amorphous Si70N24O6 (ρ = 2.690 g/cm³)
functional: ML-r2SCAN+rVV10
remark: a learned potential made the glass
Young's modulus (Y): 155 GPa

amorphous Si50Al50 oxynitride with 50% N
functional: ML-r2SCAN+rVV10
remark: a learned potential made the glass
Young's modulus (Y): 184 GPa

amorphous Si49Co23P15Ta13
functional: ML-r²SCAN
remark: a learned potential made the glass; the modulus is about 15% above a fully relaxed glass's
Young's modulus (Y): 156 GPa

amorphous Si44Ta42Fe14 oxide
functional: ML-r2SCAN+rVV10
remark: a learned potential made the glass
Young's modulus (Y): 73 GPa